## Ba3CaNi2W2O12 (space group R3)
ML-r2SCAN+U and HSE06 results
high-frequency dielectric constant: 4.35

## Mg3ScAl3In2O12 (space group P-1)
ML-HSE06 results
high-frequency dielectric constant: 3.24

## VSbO5 (space group Pnna)
ML-HSE06 results
high-frequency dielectric constant: 3.85

## La2MoO6 (space group C2/c)
ML-r2SCAN results
high-frequency dielectric constant: 4.40

## MgIn4Al7Nb3O24 (space group Cm)
ML-r2SCAN results
high-frequency dielectric constant: 4.20

## H16C12SN5O3 (space group P-1)
ML-HSE06 results
high-frequency dielectric constant: 2.87

## Sr2AmZrO6 (space group P4/mmm)
ML-HSE06 results
high-frequency dielectric constant: 4.33

## C12H12Br2BaCl2O2 (space group P-1)
ML-r2SCAN and r2SCAN+rVV10 results
high-frequency dielectric constant: 2.90

## LaNb3O9 (space group P2_1/m)
ML-HSE06 results
high-frequency dielectric constant: 4.92

## tripotassium hydrogen diselenate (space group C2/m)
ML-HSE06 results
high-frequency dielectric constant: 2.39

## Rb2PtSe2 (space group Cmc21)
ML-r2SCAN results
high-frequency dielectric constant: 5.48

## CaSb2O6 (space group P-31m)
ML-HSE06, on the structure from r2SCAN results
HSE06 electronic dielectric constant: 3.23

## Rb2BeSiS4 (space group C2/c)
ML-HSE06 results
high-frequency dielectric constant: 3.70

## BSe (space group P-3m1)
ML-HSE06+D3 results
high-frequency dielectric constant: 6.51

## Pb6Cu2S7 (space group R-3)
ML-r2SCAN results
high-frequency dielectric constant: 13.5

## sodium tantalate (space group Pbcm)
ML-r2SCAN results
r2SCAN-calculated ε_inf: 4.56

## YInSe3 (space group Ccce)
ML-r2SCAN results
r2SCAN-calculated ε_inf: 6.87

## Ca3Mo2S9 (space group C2/c)
ML-HSE06 results
high-frequency dielectric constant: 6.10

## SbAsS3 (space group Cmc21)
ML-r2SCAN results
r2SCAN-calculated ε_inf: 11.8

## SbH4Co(HCO2)Br2 (space group C2/c)
ML-HSE06 results
high-frequency dielectric constant: 3.45

## Li2Cd2SbP (space group R3m)
ML-HSE06 results
high-frequency dielectric constant: 10.9

## BaZr4O9 (space group Pmmn)
ML-r2SCAN results
high-frequency dielectric constant: 4.44

## KTlBiF6 (space group Pmmm)
ML-r2SCAN and HSE06 results
high-frequency dielectric constant: 2.80

## Y2Pd2O7 (space group Fd-3m)
ML-r2SCAN results
high-frequency dielectric constant: 7.79